These calculated values have been blurred a little, so none is exact.

The short answer is that the approximate HSE06 hybrid DFT pair binding energy (energy released on pairing) for neutral pair from neutral constituents for a nitrogen self-interstitial paired with nitrogen-site sulfur (N_{i}–S_{N}) in wurtzite gallium nitride is 1.3 eV.
In the case of 1L Bi2Te3 supported on Al(110), the work per unit area to rigidly separate the interface from approximate r2SCAN+rVV10 is 0.3 J m⁻².
Within the approximate HSE06 hybrid DFT approximation, the pair binding energy (energy released on pairing) for Fermi energy at mid-gap for sulfur at a substitutional site paired with aluminum at a substitutional site (SSi–AlSi) in silicon-I takes the value 1.70 eV.
The approximate r2SCAN meta-GGA data give the upper bound for the barrier height of long-range 3-D migration for interstitial phosphorus (P_{i}) diffusion in ordered crystalline IGZO (q = +5) (remark: In r2SCAN a form with the displaced host atom further from the guest, or the host further rearranged, lies up to 0.3 eV below the lowest compact form) as about 4.87 eV.
In this work, the ε(+/0) − Ev for selenium at a substitutional site paired with indium at a substitutional site (SeSi–InSi) in diamond cubic silicon at the approximate r2SCAN meta-GGA level is about 0.55 eV.
